Estimated by a model fitted to DFT

cubic CeO2, nearest-neighbour configuration of Te occupying one O site and the W_Ce substitutional defect | ML-estimated HSE06 | binding energy of the +1 complex 1.06 eV